Surrogate-model predictions

crystal; method; remark; work of separation [J/m²]
NbC(001) (rock salt type) covered by Ir(111); ML-predicted r2SCAN+rVV10; this method has passed no lab check, and failed one on pairs that react; 3.48
orthorhombic RuAs2(101)/rhombohedral CuCrO2(1-102) interface; ML-predicted r2SCAN+rVV10; -; 1.31
hexagonal Er(10-11)/rhombohedral LaCuO2(01-12) interface; ML-predicted r2SCAN+rVV10; this method failed a lab check: work of separation; 2.07
Pnma SrZrO3(010) on C2/m Ga4GeO8(001); ML-predicted r2SCAN+rVV10; -; 2.05
orthorhombic YBO3(100)/cubic LuNiSb(110) interface; ML-predicted r2SCAN+rVV10; -; 2.05
I41/amd MoB(001) on C2/m CoGe(110); ML-predicted r2SCAN+rVV10; -; 4.01
Pt(001) on YF3(111) (β-YF3 structure); ML-predicted r2SCAN+rVV10; this method failed a lab check: a work of adhesion's change between two substrates; 0.6
trigonal Te(10-10)/cubic InAs(100) interface; ML-predicted r2SCAN+rVV10; -; 0.73
cubic CuAu3(100)/monoclinic ZrTe3(001) interface; ML-predicted r2SCAN+rVV10; -; 1.15
ZrO2-terminated BaZrO3(001) (cubic perovskite type) covered by Hf(0001); ML-predicted r2SCAN+rVV10; this method failed a lab check: a work of adhesion's change between two substrates; 1.78
I4/m Ti5Se4(100) on P63/mmc Mg(0001); ML-predicted r2SCAN+rVV10; -; 0.64
I4/mmm Gd2BiO2(001) on Fm-3m Al(100); ML-predicted r2SCAN+rVV10; -; 2.23